# Surrogate-model predictions for known or invented materials

| compound | space group | system | theory | remark | result |
|---|---|---|---|---|---|
| monoclinic Na4V2(SeO4)3 | Cc | - | ML-HSE06 | - | predicted bandgap energy 3.36 eV |
| Ag5BiSe5 | C2/m | - | ML-r2SCAN+rVV10 | without LO-TO splitting | top zone-centre optical mode 180 1/cm |
| ZnSe0.6875Te0.3125/In0.5Ga0.5P on GaAs(110) | - | - | ML-HSE06 + spin-orbit coupling | this method failed a lab check | valence band discontinuity ΔEv (positive if higher in ZnSe0.6875Te0.3125) 0.12 eV |
| triclinic Sb2OS2 (antimony oxysulfide) | P-1 | nitrogen atom occupying a sulfur lattice site (N_S) | ML-HSE06 | further charges may be stable | (-1/0) charge transition level above the VBM 0.28 eV |
| monoclinic Sc3Nb2Te4S3 | P21/m | - | ML-r2SCAN+rVV10 | - | unscreened plasma frequency 1.60 eV |
| amorphous Zr82Al18 oxide | - | - | ML-r2SCAN+rVV10 | a learned potential made the glass | mass density (ρ) 5.19 g/cm3 |
| orthorhombic Cu2HgGeS4 | Pmn21 | interstitial hydrogen atom (H_i) | an ML model of the study of a defect (r2SCAN, against HSE06's band edges) | further charges may be stable | defect formation energy at mid-gap under the most favorable growth conditions 1.38 eV |
| monoclinic Fr3Mg3Cu3Se2S4 | C2/c | migration of the francium vacancy, ion charge: 2, path: the easiest | ML-HSE06 on a learned potential's paths | - | migration barrier 0.42 eV |
| Cmcm InBr(111) on Pm-3m Mg3NF3(100) | - | - | ML-r2SCAN+rVV10 with HSE06 band edges | - | valence band discontinuity ΔEv (positive if higher in InBr) 2.20 eV |
| monoclinic Ca4PbS5 (calcium lead sulfide) | C2/m | - | ML-r2SCAN+rVV10 | - | hole effective mass 1.14 m₀ |
| Ca3Ag2Zn | P4/mmm | - | ML-r2SCAN | - | unscreened plasma frequency 5.85 eV |
| a-Fe0.54Ta0.11B0.35 | - | - | ML-r2SCAN | a learned potential made the glass; the modulus is about 15% above a fully relaxed glass's | tensile modulus 214 GPa |
| Pnma FeB(210) deposited on I4/mmm SnF4(001), fit 2 | - | - | ML-r2SCAN+rVV10 with HSE06 band edges | this method failed a lab check | Schottky barrier height for electrons 0.12 eV |
| tetragonal intermetallic BeNiPd6Pt | I-4m2 | (116) surface plane | an ML model of the study of adsorption in HSE06+D4 (starting from r2SCAN's structures) | - | E_ads(F) from HSE06+D4 -0.56 eV |
| monoclinic SrMoSbO6 | C2/c | - | ML-HSE06 | - | predicted bandgap energy 1.97 eV |
| monoclinic KHTeOF4 | P2/m | (111) surface plane | ML-r2SCAN | - | ionization potential (IP) 7.56 eV |
| non-crystalline La0.73Te0.21Nb0.06O1.665 | - | - | ML-r2SCAN+rVV10 | a learned potential made the glass | mass density (ρ) 5.97 g/cm3 |
| rhombohedral intermetallic WNi | R-3m | (0001) surface plane | ML-r2SCAN | - | γ_surf 2.85 J m-2 |
| orthorhombic intermetallic La2CoRu | Amm2 | (110) surface plane | ML-r2SCAN | - | workfunction 2.64 eV |
| orthorhombic Cs2NiAs2 (cesium nickel arsenide) | Cmcm | (100) surface plane | ML-RPBE | - | S adsorption energy (RPBE) -1.07 eV |
| GaS monolayer supported on NbC(100) | - | - | ML-r2SCAN+rVV10 with HSE06 band edges | this method failed a lab check | Schottky barrier height for electrons 0.29 eV |
| orthorhombic Pb5GeTi4O15 | Cmm2 | oxygen-site vacancy (V_O) | ML-HSE06 | further charges may be stable | (0/+1) charge transition level above the VBM 2.83 eV |
| monoclinic Cd2MnSbO6 | P21/m | migration of the cadmium vacancy, ion charge: 2, path: the easiest | ML-r2SCAN+U on a learned potential's paths | - | migration barrier 2.09 eV |
| orthorhombic AgGePS | Pca21 | (210) surface plane, from the bulk band edges | ML-r2SCAN | - | ionization potential (IP) 5.59 eV |